Machine-learning estimates for known or invented materials.

ML-r2SCAN+rVV10 gives NdB6 (Pm-3m) a D(EF) of 0.115 per eV per atom.
ML-r2SCAN+U gives Ca3MgV4O14 (R-3, No. 148) (temperature: 300 K) a wavenumber below which vibrational modes carry 90% of the heat current of 285 cm^-1.
ML-DFT (r2SCAN) gives Ni14MgSn (P4/mmm, No. 123) a μ0M of 0.522 T.
ML-r2SCAN with HSE06's shift gives amorphous aluminum zirconium hafnium yttrium oxynitride (Zr/(Al+Zr+Hf+Y) = 0.32, Hf/(Al+Zr+Hf+Y) = 0.17, Y/(Al+Zr+Hf+Y) = 0.05, N/(N+O) = 0.46) (remark: a learned potential made the glass; this method failed a lab check) an index of refraction (n) for 633 nm light of 2.259.
ML-r2SCAN+rVV10 predicts that MoB2(10-14) deposited on tetragonal MoO2(100), lattice match 2 has a contact potential across the interface of -1.41 eV.
ML-DFT (r2SCAN) gives Na6O(PO4)Br (F-43m, No. 216) a maximum thickness-mode electromechanical coupling coefficient k_t² of 3.69 %.
ML-DFT (r2SCAN) gives TiTa4Mn5 (P4/mmm, No. 123) a C33 of 439 GPa.
ML-r2SCAN+rVV10 with HSE06 band edges predicts that a Pt(111)/CaF2(110) Schottky contact (remark: this method failed a lab check) has a hole injection barrier of 4.37 eV.